# Predictions of a model fitted to DFT for possibly hypothetical materials

We ran ML-DFT (r2SCAN) on BiTeO4F (C2/m, no. 12) and found that its Poisson coefficient is 0.373.

We ran ML-DFT (r2SCAN) on TaAl9Sn2 (P4/mmm, no. 123) and found that its Poisson coefficient is 0.351.

We ran ML-DFT (r2SCAN) on Be2Nb3RhAu (P63/mmc, no. 194) and found that its Poisson coefficient is 0.320.

When Sr2MnIr7P3 (I-4m2, no. 119) is calculated with ML-DFT (r2SCAN), the Poisson coefficient is 0.306.

We ran ML-DFT (r2SCAN) on CaNi4Si2 (Cmmm, no. 65) and found that its Poisson coefficient is 0.274.

When LaNi2IrBa6 (Pc, no. 7) is calculated with ML-r2SCAN+U, the Poisson coefficient is 0.303.

We ran ML-DFT (r2SCAN) on Sr2(O2)F6 (P-1, no. 2) and found that its Poisson coefficient is 0.340.

We ran ML-DFT (r2SCAN) on Cd4Cu3Si3O12Se (P-43n) and found that its Poisson coefficient is 0.358.